Machine-learning estimates, not calculations

Calculations on CuS2(110) [Pa-3] on a Ca3SnO(110) [Pm-3m] substrate with ML-r2SCAN+rVV10 (remark: this method failed a lab check: work of separation) yield a work of separation W_sep of 2.25 J/m2.
Calculations on MoTe2(001) [P2_1/m] on a RuAl(100) [Pm-3m] substrate with ML-r2SCAN+rVV10 yield a work of separation W_sep of 2.25 J/m2.
Calculations on CrSi2(10-10) [P6_222] on a KCl(100) [Fm-3m] substrate with ML-r2SCAN+rVV10 yield a work of separation W_sep of 0.75 J/m2.
Calculations on PtAl(110) [P2_13] on a WC(11-20) [P-6m2] substrate with ML-r2SCAN+rVV10 yield a work of separation W_sep of 4.01 J/m2.
With ML-r2SCAN+rVV10, we obtain for P4/mmm FePt(100) on P6222 TaGe2(10-11) a work of separation W_sep of 3.78 J/m2.
Calculations on the La(111)/Ti2N(110) (anti-rutile structure) interface with ML-r2SCAN+rVV10 (remark: this method has passed no lab check, and failed one on pairs that react) yield a work of separation W_sep of 2.51 J/m2.
With ML-r2SCAN+rVV10, we obtain for InBi(001) [P4/nmm] on a PtSi(100) [Pnma] substrate a work of separation W_sep of 1.46 J/m2.
With ML-r2SCAN+rVV10, we obtain for I41/amd WB(001) on Fm-3m Co2MnSn(111) a work of separation W_sep of 4.68 J/m2.
With ML-r2SCAN+rVV10, we obtain for Sr(10-11) [P6_3/mmc] on a Dy(10-11) [P6_3/mmc] substrate a work of separation W_sep of 1.16 J/m2.
With ML-r2SCAN+rVV10, we obtain for P-31m PbSb2O6(10-11) on Cmc21 Cs2Se3(110) a work of separation W_sep of 0.6 J/m2.
With ML-r2SCAN+rVV10, we obtain for the Co(0001)/ScB2(10−11) (aluminium diboride structure) interface (remark: this method has passed no lab check, and failed one on pairs that react) a work of separation W_sep of 3.95 J/m2.
With ML-r2SCAN+rVV10, we obtain for ZrB12(100) [Fm-3m] on a BaF2(111) [Fm-3m] substrate (remark: this method failed a lab check: work of separation) a work of separation W_sep of 1.01 J/m2.
With ML-r2SCAN+rVV10, we obtain for Fm-3m La(111) on I41/amd HfSiO4(101) (remark: this method failed a lab check: work of separation) a work of separation W_sep of 1.81 J/m2.
Calculations on Pm-3m YbHg(111) on R-3m Ti8C5(01-12) with ML-r2SCAN+rVV10 yield a work of separation W_sep of 2.02 J/m2.
Calculations on Pm-3m TiIr3(110) on Amm2 BaTiO3(010) with ML-r2SCAN+rVV10 (remark: this method failed a lab check: work of separation) yield a work of separation W_sep of 2.27 J/m2.
Calculations on LaOS(201) [Cmce] on a LiOH(001) [P4/nmm] substrate with ML-r2SCAN+rVV10 yield a work of separation W_sep of 0.42 J/m2.